Neither calculated nor measured, every value below is a machine-learned model's estimate of what the named method would find. Some random noise has been added.

Density functional theory with ML-predicted HSE06 puts the defect-pair binding energy for Y at a site normally held by Si next to the Fe-on-Si substitution in SiGe, ordered as zinc blende (the real alloy is random) (remark: all defects neutral) at 1.04 eV.
Turning to an extra vanadium atom between lattice sites bound to a vacancy decorated with two Si on adjacent substitutional sites in germanium (remark: all defects neutral), the ML-predicted HSE06 stepwise interstitial binding energy amounts to about 4.0 eV.
Turning to FeB-type ZrSi(210) coated with Al(111), with C at 1/3 monolayer coverage at the boundary (remark: this method has passed no lab check, and failed one on pairs that react), the ML-predicted r2SCAN+rVV10 relaxed work of separation amounts to 1.7 J/m².
The neutral-pair binding energy (positive when the pair is more stable than its separate neutral parts) obtained with ML-predicted HSE06 for the nearest-neighbour pair of a single Fe interstitial and an extra O atom between lattice sites in Si3N4 is 4.19 eV.
The ML-predicted HSE06 prediction for the defect-pair binding energy (all species neutral, positive for attraction) of the nearest-neighbour configuration of a substitutional Se atom and Cr on a host lattice site in Si (Fd-3m) is about 2.4 eV.
The table lists the ML-predicted HSE06 defect binding energy (pair and separate parts all uncharged, positive means bound) for Mn at an interstitial site and the Al_i defect in adjacent positions in the silicon lattice as 0.86 eV.
For the dopant segregation energy (best interface site relative to the semiconductor interior, negative if the interface is preferred) of B at an interstitial site at the interface of Sr on SiGe(001) (remark: an idealized interface), ML-predicted r2SCAN yields -3.3 eV.
At the ML-predicted r2SCAN level, the relaxed separation work for the CuAu(101)-on-FeB-type TiSi(210) interface carrying F at 4.8 atoms per nm² (remark: not checked against measurements) is 0.88 J/m².
For reference, the ML-predicted HSE06 pair binding energy for the nearest-neighbour pair of Ag at an interstitial site and one Zn atom in an interstitial position in SiGe (F-43m) (remark: all defects neutral) is 0.7 eV.
For an extra Hf atom between lattice sites at the buried interface of Pt2Ge-covered Si(111) (remark: an idealized interface), the minimum segregation energy (interface minus semiconductor interior, at the most favourable site) at the ML-predicted r2SCAN level of theory is about -2.94 eV.
ML-predicted r2SCAN | the Ni interstitial sitting between the Ni2In film and the Ge(110) surface (remark: an idealized interface) | segregation energy (minimum dopant energy over interface sites minus its energy within the semiconductor) | -1.8 eV
For a system consisting of Mg on the Be sublattice directly beside one Cl atom in an interstitial position in wurtzite BeO, the ML-predicted HSE06 binding energy (separated minus paired, all defects neutral) is 1.45 eV.
The binding energy (separated minus paired, all defects neutral) for one F atom in an interstitial position adjacent to one Li atom in place of a host Ge atom in SiGe (F-43m), according to ML-predicted HSE06, is about 2.3 eV.
ML-predicted r2SCAN segregation energy for one Sc atom in an interstitial position placed at the Zr2Si (relaxed from COD 2310931)-on-Ge(111) interface (remark: an idealized interface): -2.44 eV.
Entry for the amorphous Tm0.7Al0.3O0.91N0.39/SiGe3(001) interface with a single Ag interstitial (remark: an idealized interface; a learned potential made the glass): ML-predicted r2SCAN interface segregation energy (lowest-energy interface site minus semiconductor bulk site) = -1.8 eV.
